Estimates, from a fitted model

// Si3Cu3PbO10: ML-estimated bandgap is 2.43 eV

// InSn0.95Ba0.05AsSe: ML-estimated bandgap is 0.48 eV

// Cs2VCu3AgS7: ML-estimated bandgap is 0.33 eV

// Sr2.41Ba0.59SbN: ML-estimated bandgap is 1.45 eV